ML-r²SCAN with HSE06 band edges predicts that Li substituting for Ca in double perovskite Ca2ScSbO6 (remark: further charges may be stable) has a (-1/0) level relative to the valence band maximum of 1.11 eV. ML-r²SCAN gives a (210)-oriented monoclinic La2AlInO6 surface in P21/m a VBM depth below vacuum of 5.98 eV. ML-r²SCAN predicts that glassy Si0.25B0.333N0.417:H (16 at.% H, density 1.845 g/cm³) (remark: a learned potential made the glass) has a static k value of 5.84. ML-r²SCAN gives a (100)-oriented tetragonal Ni4RhPt4 surface in I4/mmm a surface energy of 2.17 J/m^2. ML-r²SCAN+rVV10 gives rhombohedral Sr3Ga2O6 in R3m a predicted energy band gap of 3.33 eV. ML-r²SCAN+rVV10 predicts that amorphous Ti39Hf38Zr23 oxide (remark: a learned potential made the glass) has a mass per unit volume of 6.51 g/cc. ML-r²SCAN gives glassy cobalt-boron-carbon (49 at.% Co, 41 at.% B and 10 at.% C) (remark: a learned potential made the glass; the modulus is about 15% above a fully relaxed glass's) an elastic modulus of 221 GPa. ML-r²SCAN gives PrMoO4Cl in P21/c a modulus of elasticity in shear of 26.9 GPa. ML-r²SCAN+rVV10 predicts that a (011)-oriented orthorhombic Mg6AuSn2 surface in Immm has a workfunction of 3.74 eV. ML-r²SCAN+U gives tetragonal Sc2Ni3B4O11 in P42/m a hole effective mass of 12.2 m_e. ML-HSE06 predicts that Ca2InSbO6 in R3 has an ε_∞ of 3.63. ML-r²SCAN+rVV10 gives amorphous S63Si25Ge12 oxide (remark: a learned potential made the glass) an elastic modulus of 46.7 GPa. ML-r²SCAN predicts that orthorhombic Sc2HfS4 in Cmmm has a predicted energy band gap of 0.00 eV. ML-r²SCAN predicts that glassy Mg23.8Si11.1Al7.7O57.4 (remark: a learned potential made the glass) has a formation energy per atom of -2.95 eV atom⁻¹. ML-r²SCAN gives a (10-1)-oriented monoclinic Hf3O2 surface in C2/m a surface energy of 1.67 J/m^2. ML-r²SCAN+rVV10 predicts that tetragonal Sn(100) grown on tetragonal Ta2Ni(110) (remark: this method failed a lab check) has a W_sep of 3.54 J/m^2. ML-r²SCAN with hybrid band edges predicts that the 4H-SiC/a-Hf0.6As0.4O2.2 interface (remark: a learned potential made the glass; this method failed a lab check) has a conduction band offset of Hf0.6As0.4O2.2 with respect to 4H-SiC of 0.97 eV. ML-r²SCAN+D3 gives amorphous Sb24Te59S17 (remark: a learned potential made the glass) a predicted electronic gap not counting tail states of 0.95 eV. ML-r²SCAN+U gives a (111)-oriented monoclinic PdMgIn2O6 surface in P21/c (from the bulk band edges) a VBM depth below vacuum of 6.94 eV. ML-r²SCAN predicts that glassy Ge22.3Hf6.5In5.5O65.8 (remark: a learned potential made the glass) has a static k value of 10.3. ML-r²SCAN+rVV10 with HSE06 band edges gives orthorhombic Ru4Si3(001)/cubic MnO(100) (remark: this method failed a lab check) an E_c − E_F at the interface of 1.30 eV. ML-r²SCAN+rVV10 gives glassy Sn33.5Si5O30.8N30.8 (remark: a learned potential made the glass) a mass per unit volume of 6.05 g/cc. an ML model of a dielectric-dependent hybrid + SOC predicts that the junction between K0.5Na0.5Ta0.5Sb0.5O3 and YIn0.25Sc0.75O3, coherently strained to (001)-oriented LaAl0.25Sc0.75O3 (remark: this method failed a lab check) has a conduction band offset of YSc0.75In0.25O3 with respect to K0.5Na0.5Ta0.5Sb0.5O3 of 1.94 eV. ML-r²SCAN gives the (101) surface of HfTiPd2 in I4/mmm a workfunction of 3.72 eV.